Estimates from a network trained on simulations for known or invented materials:

ML-r²SCAN+rVV10 run on Sr2InAs2 (space group Cmc2_1) finished: predicted band gap = 0.00 eV
ML-RPBE run on In6Hf29 (space group P-1), (110) surface finished: adsorption energy of H by RPBE = -0.96 eV
ML-DFT-r2SCAN run on Rb2Tl2P2O9 (space group P-1) finished: mean electron effective mass = 0.60 m_e
ML-DFT-r2SCAN run on LaGaSi (space group P6_3/mmc) finished: plasma frequency = 3.02 eV
ML-r²SCAN+rVV10 run on Y4RhSSe2 (space group P2/m) finished: predicted band gap = 0.00 eV
ML-DFT-r2SCAN run on Pb3Cu2Zn2P4 (space group Cmmm) (remark: without LO-TO splitting) finished: highest zone-center phonon frequency = 326 cm-1
ML-r²SCAN+rVV10 run on non-crystalline As–Sb–S (37 at.% As, 44 at.% Sb and 19 at.% S) (remark: a learned potential made the glass) finished: formation energy = 0.04 eV/atom
ML-DFT-r2SCAN run on Ti3Mn2CrBH3 (space group Pm), (20-1) surface finished: surface energy = 2.01 J/m2
ML-DFT-r2SCAN run on Cs3TaO4 (space group P-1) finished: shear modulus = 7.9 GPa
ML-DFT-HSE06 run on LiAgI3Br3O16 (space group P-1) finished: electronic permittivity = 3.53
ML-r²SCAN+rVV10 run on BaLa2O4 (space group C2/m) finished: mean electron effective mass = 0.78 m_e
ML-DFT-r2SCAN run on AgZn6AlTe2S6 (space group Pmn2_1), Zn/Ag site exchange, charge: 0 finished: energy to exchange two nearby atoms = 0.18 eV